formula, functional, remark, Schottky barrier height for holes [eV]
"Mn3Ga (001) on a SiB3 (100) substrate, fit 2", ML-r²SCAN+rVV10 with HSE06 band edges, this method failed a lab check, 1.29
"CuAl (001) on a monoclinic Ga2O3 (100) substrate, fit 2", ML-r²SCAN+rVV10 with HSE06 band edges, this method failed a lab check, 4.13
P63/mmc WB2(10-12) on P4/nmm AgLaOS(001), ML-r²SCAN+rVV10 with HSE06 band edges, this method failed a lab check, 0.96
TbZn (110) on an AlP (110) substrate, ML-r²SCAN+rVV10 with HSE06 band edges, this method failed a lab check; 4f levels left out, 1.80
cubic TaN (100) on a Si3Ge (112) [diamond structure (110)] substrate, ML-r²SCAN+rVV10 with HSE06 band edges, this method failed a lab check, 0.04
Au (110) on a LaFeO3 (100) substrate, ML-r²SCAN+rVV10 with HSE06 band edges, this method failed a lab check, 2.10
Ti (10-10) on a rhombohedral MoS2 (0001) substrate, ML-r²SCAN+rVV10 with HSE06 band edges, this method failed a lab check, 0.68
Ti3Al (0001) on a tetragonal PbTiO3 (100) substrate, ML-r²SCAN+rVV10 with HSE06 band edges, this method failed a lab check, 2.69
VB2 (10-12) on a Bi2Al4O9 (010) substrate, ML-r²SCAN+rVV10 with HSE06 band edges, this method failed a lab check, 2.96
Sr (10-11) on a RuS2 (100) substrate, ML-r²SCAN+rVV10 with HSE06 band edges, this method failed a lab check, 1.57
Ni3C (01-12) on a SrMg2As2 (10-11) substrate, ML-r²SCAN+rVV10 with HSE06 band edges, this method failed a lab check, 1.19
Fm-3m Co2MnAl(100) on Ia-3 La2O3(110), ML-r²SCAN+rVV10 with HSE06 band edges, this method failed a lab check, 3.53
Mo2N (100) on a BaWO4 (001) substrate, ML-r²SCAN+rVV10 with HSE06 band edges, this method failed a lab check, 4.90
Cmcm ScGe2(010) on Ia-3 Sc2O3(100), ML-r²SCAN+rVV10 with HSE06 band edges, this method failed a lab check, 4.47
Pt2Si3 (0001) on a ZnSe (110) substrate, ML-r²SCAN+rVV10 with HSE06 band edges, this method failed a lab check, 1.33
Ta2Se (001) on a SrO (100) substrate, ML-r²SCAN+rVV10 with HSE06 band edges, this method failed a lab check, 1.50